# A fitted model's guesses for known or invented materials (not calculations)

When the In(101)/1L-PtTe2 junction is calculated with ML-r²SCAN+rVV10, the unrelaxed interfacial cleavage energy is 0.57 J/m^2.